Estimated by a model fitted to DFT

| Compound | Symmetry | Case | Method | Binding energy of the complex formed via Ba_Hf(-2) + N_i(+2) → Ba_Hf–N_i(0) [eV] |
|---|---|---|---|---|
| HfO2 | Pca21 | Ba_Hf-N_i pair | surrogate HSE06 | 1.37 |